Estimated by a model fitted to DFT

Nb3Sn (111) [Pm-3n]/Y2C (0001) [R-3m] interface
functional: ML-r²SCAN+rVV10
work of separation: 2.41 J/m²

RuB2 (110)–Zn (0001) interface
functional: ML-r²SCAN+rVV10
remark: this method has passed no lab check, and failed one on pairs that react
work of separation: 1.94 J/m²

Tb (10-10) [P63/mmc]/SrAg5 (10-10) [P6/mmm] interface
functional: ML-r²SCAN+rVV10
work of separation: 2.25 J/m²

Fd-3m C(111) on Cmcm InI(010)
functional: ML-r²SCAN+rVV10
work of separation: 1.15 J/m²

SrCu2O2 (100) [I41/amd]/SnWO4 (010) [Pnna] interface
functional: ML-r²SCAN+rVV10
work of separation: 0.96 J/m²

Ta (111) [Im-3m]/InSe (0001) [R3m] interface
functional: ML-r²SCAN+rVV10
remark: this method failed a lab check: work of separation
work of separation: 2.05 J/m²

Ti2O (01-11) [P-3m1]/Ag2SO4 (111) [Fddd] interface
functional: ML-r²SCAN+rVV10
remark: this method failed a lab check: work of separation
work of separation: 2.18 J/m²

CoPt (100) [P4/mmm]/IrSi (101) [Pnma] interface
functional: ML-r²SCAN+rVV10
work of separation: 3.73 J/m²

ScB2 (11-20) [P6/mmm]/OsAl2 (101) [I4/mmm] interface
functional: ML-r²SCAN+rVV10
remark: this method failed a lab check: work of separation
work of separation: 3.55 J/m²

TaN-terminated Ta2N (−12−11)–Pd (111) interface
functional: ML-r²SCAN+rVV10
remark: this method has passed no lab check, and failed one on pairs that react
work of separation: 4.57 J/m²

ThN (100) [Fm-3m]/AlSb (110) [F-43m] interface
functional: ML-r²SCAN+rVV10
remark: this method failed a lab check: work of separation
work of separation: 1.24 J/m²

Pd7Se2 (001) [P21/c]/Pt2Ge (10-10) [P-62m] interface
functional: ML-r²SCAN+rVV10
work of separation: 2.62 J/m²

LiTl (111) [Pm-3m]/AlB2 (10-11) [P6/mmm] interface
functional: ML-r²SCAN+rVV10
work of separation: 1.48 J/m²

V8N (100) [P42/mnm]/Nb3B2 (100) [P4/mbm] interface
functional: ML-r²SCAN+rVV10
work of separation: 5.38 J/m²

La (110) [Fm-3m]/Cd (10-11) [P63/mmc] interface
functional: ML-r²SCAN+rVV10
work of separation: 2.15 J/m²

TiSb2 (110) [I4/mcm]/WC (10-11) [P-6m2] interface
functional: ML-r²SCAN+rVV10
work of separation: 3.14 J/m²